Estimates, from a fitted model

Columns: ML-estimated elastic constant C11 [GPa]; ML-estimated average atomic volume [Å³]
CsMgF3: 84 16.58
Ti0.3Hf0.7Cr2: 217 14.83
PbMg0.2Nb0.8O3: 152 13.63
anti-bixbyite Cd3N2: 156 15.51
TaV3 (#223): 256 14.87
AlTe: 47.8 29.4
KCl0.59Br0.41: 37.9 33.0
ReSi1.9Ge0.1: 396 13.09
V3CaCu2S2Se6: 97 19.58
NbFeCu2Ge3: 231 14.32
K0.25Tl0.75I (#225): 26.9 41.1
Mg3Ga2Si3O12: 279 9.68
CsPdBr3 (P63/mmc): 18.7 32.8
CsRb2Co3Cl9: 34.0 26.7
Al2CoRh: 305 12.60
Sr2ZrI2F6: 70 21.4